{"formula": "trigonal Ru₂Ni₉Co₉Ta₈", "sg": "P3̄m1, no. 164", "xc": "ML-r²SCAN", "G-modulus [GPa]": 100}
{"formula": "MgRhSn", "sg": "P4/nmm", "xc": "ML-r²SCAN", "G-modulus [GPa]": 32.8}